Calculated results with some random noise added

Task: estimate the approximate HSE06 result for the Si_Al substitutional defect and Ca substituting for Al side by side in α-Al2O3.
Answer: thermodynamic +2/+1 level above the valence band 0.43 eV

Q: What does approximate HSE06 give for a Bi atom occupying a Si site next to a Sb atom occupying a Si site in c-Si?
A: The energy of the +2/+1 transition above the valence band top is 1.14 eV.

Q: What does approximate HSE06 give for gallium in place of one silicon atom beside a B_Si substitution in 4H-SiC?
A: The thermodynamic charge transition level (0/-1) from the valence band is -0.19 eV.

Q: What does approximate HSE06 give for the Sc_Zr substitutional defect immediately neighbouring substitutional Si on the Zr site in monoclinic ZrO2 (remark: some electrons of Sc_Zr–Si_Zr(-2) may be the host's own; some electrons of Sc_Zr–Si_Zr(-3) may be the host's own)?
A: The -2/-3 ionization level above the VBM is 5.14 eV.

Q: What does approximate HSE06 give for Li on Be's site in wurtzite BeO [P63mc]?
A: The +1/0 ionization level above the VBM is 0.22 eV.

Task: estimate the approximate HSE06 result for a nearest-neighbor pair of a H_i interstitial and a C_N substitution in wurtzite AlN [P63mc] (remark: C_N–H_i(+4) may not be converged).
Answer: thermodynamic charge transition level (+4/+1) from the valence band 0.27 eV

Q: What does approximate HSE06 give for the 1NN complex of interstitial O with the Ga-on-In substitution in bixbyite In2O3 [Ia-3]?
A: The position of the +2/+1 level above the VBM is 0.73 eV.

Task: estimate the approximate HSE06 result for Ga replacing a Si atom beside Ga in place of one Si atom in SiGe, ordered as zinc blende (the real alloy is random).
Answer: transition level above valence band (-1/-2) 0.23 eV

Task: estimate the approximate HSE06 result for the nearest-neighbour configuration of F on the O sublattice and substitutional W on the Hf site in HfZrO4 [Pc] (an ordered alloy).
Answer: energy of the +1/0 transition above the valence band top 4.48 eV

Task: estimate the approximate HSE06 result for the O vacancy paired with the O vacancy in cubic Sc2O3 [Ia-3].
Answer: location of ε(0/-1) above the valence band edge 5.45 eV

Task: estimate the approximate HSE06 result for the nearest-neighbour configuration of the Ti monovacancy and an empty O lattice site in rutile TiO2 (remark: sensitive to the host's soft mode; the host may rearrange around v_O–v_Ti(+2); a lower state of v_O–v_Ti(+2) may be missing; the host may rearrange around v_O–v_Ti(+1)).
Answer: thermodynamic charge transition level (+2/+1) from the valence band 0.02 eV

Task: estimate the approximate HSE06 result for Mg on In's site next to Mg on In's site in zinc-blende InP (remark: the host may rearrange around Mg_In–Mg_In(0)).
Answer: transition level above valence band (0/-2) -0.5 eV

Q: What does approximate HSE06 give for Ca at a Hf site next to Ca on the Hf site in monoclinic HfO2 (remark: the host may rearrange around Ca_Hf–Ca_Hf(0); the host may rearrange around Ca_Hf–Ca_Hf(-1))?
A: The energy of the 0/-1 transition above the valence band top is 1.11 eV.

Task: estimate the approximate HSE06 result for one H atom in an interstitial position directly beside substitutional La on the Zr site in ZrSiO4 [I41/amd].
Answer: 0/-2 level relative to the VBM 4.67 eV

Q: What does approximate HSE06 give for a complex of a Li atom occupying a Ga site and an extra, interstitial H atom in wurtzite GaN?
A: The transition level above valence band (+1/0) is 0.18 eV.

Q: What does approximate HSE06 give for an Al vacancy paired with interstitial H in zinc-blende AlAs [F-43m] (remark: v_Al–H_i can rearrange into a lower defect)?
A: The position of the +1/0 level above the VBM is -0.09 eV.

Q: What does approximate HSE06 give for Ga substituting for Sb directly beside the Sb vacancy in GaSb-I (remark: Ga_Sb–v_Sb(0) may not be converged; Ga_Sb–v_Sb can rearrange into a lower defect)?
A: The ε(0/-1) above the valence band maximum is 0.08 eV.

Task: estimate the approximate HSE06 result for Fe on Ga's site next to Hf on Ga's site in monoclinic Ga2O3.
Answer: transition level for +1/0 relative to the VBM 2.65 eV

Task: estimate the approximate HSE06 result for substitutional N on the As site immediately neighbouring substitutional Cu on the Ga site in zinc-blende GaAs [F-43m].
Answer: thermodynamic charge transition level (-1/-2) from the valence band 0.75 eV

Task: estimate the approximate HSE06 result for substitutional O on the N site with a single O atom replacing N as its nearest neighbour in β-Si3N4 (remark: the host may rearrange around O_N–O_N(-2)).
Answer: 0/-2 level, VBM-referenced 3.86 eV

Task: estimate the approximate HSE06 result for Na on the Cd site next to a P_Te substitution in zinc-blende CdTe [F-43m].
Answer: location of ε(-1/-2) above the valence band edge 1.1 eV

Q: What does approximate HSE06 give for one F atom in place of a host S atom next to the C-on-S substitution in bulk 2H-MoS2?
A: The transition level above valence band (0/-1) is 0.45 eV.

Task: estimate the approximate HSE06 result for the O_F-Y_Ca pair in fluorite CaF2 (remark: the host may rearrange around O_F–Y_Ca(+2)).
Answer: transition level above valence band (+2/+1) 1.99 eV

Q: What does approximate HSE06 give for the B_Mg-F_O pair in periclase (MgO) (remark: B_Mg–F_O can rearrange into a lower defect)?
A: The (0/-1) level measured from the valence band maximum is 6.45 eV.

Q: What does approximate HSE06 give for a vacant Hf site next to one H atom in an interstitial position in hafnon (HfSiO4) (remark: the host may rearrange around v_Hf–H_i(+1))?
A: The thermodynamic +1/-1 level above the valence band is 1.15 eV.

Q: What does approximate HSE06 give for Si on As's site next to Si on As's site in zinc-blende BAs?
A: The transition level above valence band (-1/-2) is 0.62 eV.